Machine-learning estimates, not calculations

anatase TiO2 [I41/amd], Al on Ti's site next to interstitial Na by ML-hybrid DFT (HSE06) (remark: shallow levels aren't counted) -> transition level below conduction band (+1/0) 2.97 eV
alpha-alumina [#167], N_O-Cl_i by ML-predicted hybrid DFT (HSE06) (remark: shallow levels aren't counted) -> transition level below conduction band (+2/+1) 6.75 eV
hexagonal lanthanum oxide, C_La-Sr_La by ML-predicted hybrid DFT (HSE06) (remark: shallow levels aren't counted) -> transition level below conduction band (+3/+2) 4.86 eV